These calculated values have been blurred a little, so none is exact.

When 1L BiOBr/HfN (100) (remark: this method failed a lab check: a barrier's change between two contacts, against spectra) is treated with approximate r2SCAN+rVV10 with HSE06 band edges, the hole barrier height is about 3.4 eV.
The approximate HSE06 data give the association energy (n-type limit, E_F = E_c, energy released on pairing) for N on As's site next to Si on As's site in zinc-blende GaAs (F-43m) as about 0.05 eV.
With approximate r2SCAN, the (+2/0) defect level above the top of the valence band for O on P's site next to a vacancy of In in zinc-blende InP (F-43m) (remark: O_P–v_In(+2) can rearrange into a lower defect; O_P–v_In can rearrange into a lower defect; the host may rearrange around O_P–v_In(+2)) is about -0.87 eV.
Property: segregation energy ΔE_seg vs. bulk; system: Al for Si in plane 4 (site 8, with 4 Si as neighbours) at a contact of amorphous Ti0.50Si0.50 on Si, wide sample 7; approximate r2SCAN (VASP, relaxed, force limit: 0.01) value: about -0.76 eV.
Entry for β-Al0.5Ga1.5O3/β-Al1.25In0.5Ga0.25O3 on β-Al1.25In0.5Ga0.25O3(001) (remark: this method failed a lab check: barrier for holes): approximate dielectric-dependent hybrid + spin-orbit coupling valence-band edge of β-Al0.5Ga1.5O3 above that of β-Al1.25In0.5Ga0.25O3 = about 0.15 eV.
We consider a Σ5(210) grain boundary in Ir with B in hole 1, for which the approximate r2SCAN segregation energy per point defect is -1.56 eV.
Method: approximate PBE0; property: (0/−1) defect level below the bottom of the conduction band; structure: a vacant O site in alpha-quartz germanium(IV) oxide (P3121) (remark: at or just beyond a band edge in HSE06); value: about 0.34 eV.
We report the approximate r2SCAN segregation energy E_seg from the AlAs interior for the AlAs/GaAs(001) heterostructure with an interfacial As atom replaced by O (incorporated dose: 1.56x10^14 at/cm2) (remark: a nearly equal site gives another shift) as -0.02 eV.
In the case of YPd3 on Si(111) (remark: this method failed its lab check), the hole barrier height from approximate r2SCAN with HSE06 band edges is 0.91 eV.
Question: For Au migration by the interstitial mechanism in WS2 (P63/mmc, bulk 2H, charge +1) (remark: r2SCAN's barrier changed by -0.10 eV from the smaller supercell to the larger, so it may not be converged in the cell's size), what is the 2D migration barrier in the (0 0 1) plane in approximate HSE06? Answer: about 0.02 eV.
Estimated hole barrier height for Mo2B on a ZnO (000-1) substrate (remark: this method failed its lab check) (approximate r2SCAN with HSE06 band edges): about 2.8 eV.
Using approximate r2SCAN+rVV10 with HSE06 band edges, we find that the valence-band edge of Al2O3 above that of ZnTe for the monoclinic Al2O3 (100)/ZnTe (110) interface is about -2.59 eV.
For interfacial Mn occupying Ga or In lattice sites in the In0.5Ga0.5As/InP(001) heterostructure (incorporated dose: 1.43x10^14 at/cm2), approximate HSE06 gives the segregation energy E_seg from the In0.5Ga0.5As interior as about 0.02 eV.
Using approximate HSE06, we find that the 2D migration barrier in the (1 1 1) plane for migration of the Au interstitial in calcium difluoride (Fm-3m, fluorite-type, -1 charge state) (remark: In r2SCAN a form with the displaced host atom further from the guest, or the host further rearranged, lies up to 0.6 eV below the lowest compact form; The lowest form's or the saddle's largest moves, in the smaller cell and then in HSE06, add up to over 0.8 Å, so HSE06's value is less sure) is about 0.3 eV.
Modelling Al on the Zn site complexed with Ag on the Zn site in zinc monoxide with approximate HSE06, one finds that the association energy (neutral pair from neutral constituents, energy released on pairing) is 1.60 eV.
Property: shift in band alignment of silicon with respect to Si0.75Ge0.25; system: O as an interstitial at the interface of Si on Si0.75Ge0.25(001) (0.83×10¹⁴ per cm²) (remark: the alloy is an ordered stand-in; a nearly equal site gives another shift); approximate r2SCAN value: 0.00 eV.
